Machine-learning estimates, not calculations

The Mg-Se pair (Mg_{Si}–Se_{Si}) in 3C-silicon carbide (F4̄3m, cubic) was studied in estimated HSE06, where its Eb (positive means attraction) for neutral defects equals 4.23 eV.